(2 0 1) LiBe2BO4 surface (Pnma, No. 62) by ML-DFT (r2SCAN) => ionization potential (IP) 6.36 eV
Sr3Si8P14 (P21/c), at 300 K by ML-DFT (r2SCAN) => lattice thermal conductivity κl in the absence of isotopic disorder 2.45 W/(m K)
(1 1 0) As4S4 surface (P21/c, No. 14) by ML-r2SCAN+rVV10 => surface energy σ 0.18 J m-2
a-Si0.9La0.1O1.619N0.221 by ML-r2SCAN with HSE06's shift (remark: a learned potential made the glass; this method failed a lab check) => estimated Tauc gap energy ET 5.90 eV